NaY$_{3}$Sb$_{5}$Mo$_{8}$Ru (Pbcm); ML-DFT (r2SCAN); ΔE$_{f}$ -0.4 eV atom⁻¹
HeSr3Al2O6 (I4/mmm); ML-DFT (r2SCAN); ΔE$_{f}$ -3.0 eV atom⁻¹
(NH4)2Mn3(P2O7)2·2H2O (P21/c); ML-r2SCAN+U+rVV10; ΔE$_{f}$ -1.7 eV atom⁻¹
Cr2Ta3Si3 (Amm2); ML-DFT (r2SCAN); ΔE$_{f}$ -0.4 eV atom⁻¹
AgMg$_{2}$ScS$_{4}$ (Cmmm); ML-r2SCAN+rVV10; ΔE$_{f}$ -1.5 eV atom⁻¹
TaMo$_{3}$B$_{2}$C$_{2}$ (Amm2); ML-DFT (r2SCAN); ΔE$_{f}$ -0.4 eV atom⁻¹
Ga$_{3}$CrTe$_{6}$ (P2/c); ML-DFT (r2SCAN); ΔE$_{f}$ -0.4 eV atom⁻¹
Ti$_{3}$VN$_{4}$ (Pm$\bar{3}$m); ML-DFT (r2SCAN); ΔE$_{f}$ -1.8 eV atom⁻¹
CoCd$_{12}$As$_{23}$ (P1); ML-r2SCAN+rVV10; ΔE$_{f}$ -0.1 eV atom⁻¹
Rb$_{7}$AsTe$_{2}$ (Pmna); ML-r2SCAN+rVV10; ΔE$_{f}$ -0.9 eV atom⁻¹
K$_{3}$HF$_{2}$ (Immm); ML-DFT (r2SCAN); ΔE$_{f}$ -2.0 eV atom⁻¹
NaHfReN4 (P21/m); ML-DFT (r2SCAN); ΔE$_{f}$ -0.8 eV atom⁻¹
AgSeF$_{6}$ (P312); ML-DFT (r2SCAN); ΔE$_{f}$ -1.5 eV atom⁻¹
Ba$_{3}$Gd$_{2}$Ta$_{6}$Pb$_{3}$O$_{26}$ (P1); ML-DFT (r2SCAN); ΔE$_{f}$ -2.9 eV atom⁻¹
HfCoB$_{3}$ (Cmcm); ML-DFT (r2SCAN); ΔE$_{f}$ -0.7 eV atom⁻¹
Zr$_{3}$Au$_{8}$In$_{3}$ (Immm); ML-DFT (r2SCAN); ΔE$_{f}$ -0.4 eV atom⁻¹
Ni3Rh3Ga (P6/mmm); ML-DFT (r2SCAN); ΔE$_{f}$ -0.1 eV atom⁻¹
YCoAs$_{2}$ (P4/nmm); ML-DFT (r2SCAN); ΔE$_{f}$ -0.9 eV atom⁻¹
Pd$_{5}$B$_{3}$ (I4/mcm); ML-DFT (r2SCAN); ΔE$_{f}$ -0.1 eV atom⁻¹
Cs2Ag2USe4 (C2/m); ML-r2SCAN+rVV10; ΔE$_{f}$ -1.2 eV atom⁻¹
Ca$_{7}$La$_{4}$VSn$_{6}$Ge$_{2}$ (C2/m); ML-DFT-PBEsol; ΔE$_{f}$ -0.6 eV atom⁻¹
Zr$_{2}$Pd$_{3}$CaIn$_{2}$ (Pn$\bar{3}$m); ML-DFT (r2SCAN); ΔE$_{f}$ -0.7 eV atom⁻¹
Ba$_{2}$CuInS$_{4}$ (C222); ML-DFT (r2SCAN); ΔE$_{f}$ -1.5 eV atom⁻¹
Ti4B2N (P-3m1); ML-DFT (r2SCAN); ΔE$_{f}$ -1.1 eV atom⁻¹